amorphous Si40Sr36Sc24 oxynitride with 14% N; an ML model of a learned potential; specific mass 3.62 g/cm³
strontium in copper at 750 K; ML-DFT-r2SCAN; ΔG$_{seg}$ at grain boundaries -1.94 eV
Er3 Si3 W2(010) slab (space group No. 63); ML-DFT-r2SCAN; workfunction 2.96 eV
Mg1 Mn1 Ni6 O8 (space group No. 149); ML-DFT-r2SCAN; bulk modulus K 203 GPa
CaSnO3/SrSnO3 on La0.5Y0.5Sc0.5Lu0.5O3(001); an ML model of a dielectric-dependent hybrid + SOC (remark: this method failed a lab check); barrier height for holes going from the first layer to the second layer -0.04 eV
β-AlGaO$_3$–β-Al$_{0.5}$In$_{0.25}$Ga$_{1.25}$O$_3$ heterointerface, strained to β-Al$_{1.5}$Ga$_{0.5}$O$_3$ ($\bar{2}$01); an ML model of a dielectric-dependent hybrid + SOC (remark: this method failed a lab check); barrier height for holes going from the first layer to the second layer -0.43 eV
Ag1 Gd1 O1 Te1 (space group No. 129); ML-DFT-HSE06; optical dielectric constant 7.40
IrGa (space group P63/mmc); ML-PBEsol + SOC; intrinsic resistivity at 300 K 12.9 μΩ cm
Ba1 Ga2 N20 Ti20 (space group No. 71), neutral nitrogen-site vacancy, N-rich; ML-DFT-r2SCAN; energy of formation 2.20 eV
Mo3 O19 Pd1 V3 Y3 (space group No. 147); ML-r²SCANh; optical dielectric constant 5.95
In1 Pt8 Sc1 Zn3(112) slab (space group No. 115); ML-DFT-r2SCAN; surface formation energy 1.58 J/m²
Mo4TcGeB2 (space group P312); ML-DFT-r2SCAN; formation energy per atom -0.25 eV/atom
Li1 Nb1 O8 Si1 Te1 (space group No. 14); ML-r²SCAN+U; hole effective mass 4.6 m_e
ZrVSi/ZnO(000$\bar{1}$) Schottky contact; ML-r²SCAN with HSE06 band edges (remark: this method failed a lab check); Φ$_{Bn}$ 0.18 eV
ScCrNiSn (space group F-43m), (100) surface; ML-RPBE; adsorption energy of atomic nitrogen at the GGA-RPBE level -1.64 eV
Cr1 Ni8(110) slab (space group No. 139); ML-DFT-r2SCAN; surface formation energy 2.46 J/m²
Al1 Cd1 S6 Sb1 Zn5(21$\bar{3}$1) slab (space group No. 160); ML-DFT-r2SCAN; valence band maximum below the vacuum level 5.44 eV
Ba1 F5 Mo1 N1 (space group No. 4); ML-HSEsol; predicted band gap 4.04 eV
Hf1 O4 Sn1 (space group No. 65); ML-evGW0; predicted band gap 4.92 eV
magnesium in tantalum at 600 K; ML-DFT-r2SCAN; ΔG$_{seg}$ at grain boundaries -0.64 eV
ScPO$_4$(100) covered by Pb(001); ML-r²SCAN+rVV10 (remark: this method failed a lab check); reversible work per unit area to separate the interface into two free surfaces 0.35 J/m²
HgZn4SeS4 (space group I-4); ML-QSGW; predicted band gap 3.20 eV
Ag2 Ca1 S4 W1 (space group No. 121); ML-r²SCAN+rVV10; modulus of rigidity 7.5 GPa
B1 Be3 Fe2 (space group No. 139); ML-DFT-r2SCAN; modulus of rigidity 132 GPa
β-In0.5Ga1.5O3/β-Ga2O3 on β-Ga2O3(010); an ML model of a dielectric-dependent hybrid + SOC (remark: this method failed a lab check); barrier height for holes going from the first layer to the second layer 0.05 eV
SrAg4In6 (space group P-6m2), (10-12) surface; ML-DFT-r2SCAN; workfunction 3.87 eV
glassy Si$_{0.72}$Hf$_{0.22}$Li$_{0.06}$O$_x$; ML-r²SCAN+rVV10 (remark: a learned potential made the glass); modulus of elasticity in tension 72 GPa
Ti$_5$Si$_3$/GaP(100) Schottky contact; ML-DFT-r2SCAN; specific interfacial energy 0.29 J/m²
lead in rhodium at 850 K; ML-DFT-r2SCAN; ΔG$_{seg}$ at grain boundaries -0.86 eV
Pnma PdGe(101) on P63/mmc Ru(10-11); ML-r²SCAN+rVV10 (remark: this method failed a lab check); work per unit area to separate the interface into two free surfaces 3.87 J/m²
Ge3 Ir4 Sc1 Sr2 (space group No. 115); ML-DFT-r2SCAN; formation energy per atom -0.75 eV/atom
amorphous Al64Ti36 oxide; ML-DFT-r2SCAN (remark: a learned potential made the glass); static dielectric constant 14.5